{"formula": "RbNaCu2Se4", "sg": "P-421c, no. 114", "xc": "ML-HSE", "estimated band gap Eg [eV]": 0.61}
{"formula": "AuGa/amorphous HfSiO4 interface", "xc": "ML-r²SCAN", "remark": "a learned potential made the glass; this method failed a lab check", "effective metal work function [eV]": 4.37}
{"formula": "P63mc ZnO(11-20) on Fm-3m ScB12(100)", "xc": "ML-r²SCAN+rVV10", "remark": "this method failed a lab check", "separation work [J m-2]": 3.01}
{"formula": "Sr2Au4In3Sn", "sg": "P-4m2, no. 115", "xc": "ML-r²SCAN", "bulk modulus [GPa]": 67}
{"formula": "Au(111) on Bi2O3(−101) (bismite structure)", "xc": "ML-r²SCAN+rVV10", "remark": "this method failed a lab check", "ideal work of separation (W_sep) [J m-2]": 0.64}
{"formula": "melt-quenched amorphous Mg0.51Ti0.3La0.19Ox", "xc": "ML-r²SCAN+rVV10", "remark": "a learned potential made the glass", "modulus of elasticity in tension [GPa]": 109}
{"formula": "Cu2Ti3O8", "sg": "C2/m", "case": "Cu on Ti's site, in the growth that favours it most", "xc": "ML-r²SCAN with HSE06 band edges", "remark": "further charges may be stable", "formation energy (EF = Eg/2) [eV]": 0.93}
{"formula": "Ca2Nb6Ir3O6", "sg": "Pm, no. 6", "case": "(001) slab", "xc": "ML-r²SCAN", "workfunction [eV]": 2.64}
{"formula": "cubic La2Sn2O7(100)/orthorhombic SrGa2Te4(010)", "xc": "ML-r²SCAN+rVV10 with HSE06 band edges", "ΔEv (La2Sn2O7 relative to SrGa2Te4) [eV]": -2.04}
{"formula": "tetragonal TaNi2(001) on Nb2N(001) (I41/amd)", "xc": "ML-r²SCAN+rVV10", "remark": "this method failed a lab check", "separation work [J m-2]": 4.37}
{"formula": "Cd(0001) on ZrO2(210) (polar orthorhombic hafnia structure)", "xc": "ML-r²SCAN+rVV10", "remark": "this method failed a lab check", "ideal work of separation (W_sep) [J m-2]": 0.70}
{"formula": "KAgTe", "sg": "C2/m, no. 12", "case": "(100) slab", "xc": "an ML model of the study of adsorption in HSE06 (starting from r²SCAN+rVV10's structures)", "DFT-HSE06 adsorption energy of atomic hydrogen [eV]": 1.44}
{"formula": "Sr2TiCuF10", "sg": "P-1, no. 2", "xc": "ML-r²SCAN", "hole effective mass [mₑ]": 33}
{"formula": "Co3Ir", "sg": "Cmmm, no. 65", "xc": "ML-r²SCAN", "heat of formation [eV atom⁻¹]": 0.05}
{"formula": "Mo3Al2Si", "sg": "C2/m, no. 12", "case": "neutral Mo vacancy (V_Mo), Mo-rich", "xc": "ML-r²SCAN", "E_form [eV]": 1.70}
{"formula": "interface of Al0.9375Ga0.0625Sb with InAs0.625P0.375 grown on InP(001)", "xc": "ML-HSE06 + SOC", "remark": "this method failed a lab check", "ΔEc (InAs0.625P0.375 relative to Al0.9375Ga0.0625Sb) [eV]": -0.87}
{"formula": "SnSb2Te3", "sg": "P-3m1, no. 164", "xc": "ML-HSE", "estimated band gap Eg [eV]": 0.00}
{"formula": "CdInBC5N", "sg": "P212121, no. 19", "xc": "ML-HSE", "estimated band gap Eg [eV]": 0.41}
{"formula": "amorphous Si72Nb17Pb11 oxynitride with 23% N", "xc": "ML-r²SCAN+rVV10", "remark": "a learned potential made the glass", "formation energy relative to the pure elements [eV atom⁻¹]": -2.37}
{"formula": "TiSi26C27", "sg": "F-43m, no. 216", "xc": "ML-r²SCAN", "heat of formation [eV atom⁻¹]": -0.30}
{"formula": "Lu2ZnS4", "sg": "Fd-3m", "case": "(211) surface", "xc": "ML-r²SCAN+rVV10", "specific surface energy [J m-2]": 0.94}
{"formula": "melt-quenched amorphous Ge–Sb–Te–Se (26 at.% Ge, 10 at.% Sb, 56 at.% Te and 8 at.% Se)", "xc": "an ML model of a learned potential", "dens. [g cm⁻³]": 5.39}
{"formula": "Cd3In2Si3O12", "sg": "Ia-3d, no. 230", "case": "Sn on the In site (Sn_In)", "xc": "ML-r²SCAN with HSE06 band edges", "remark": "further charges may be stable", "charge-state transition level (+/0) referenced to the VBM [eV]": 4.02}
{"formula": "a-Ca–Fe–Sc–Si (27 at.% Ca, 24 at.% Fe, 24 at.% Sc and 25 at.% Si)", "xc": "ML-r²SCAN", "remark": "a learned potential made the glass; the modulus is about 15% above a fully relaxed glass's", "modulus of elasticity in tension [GPa]": 54}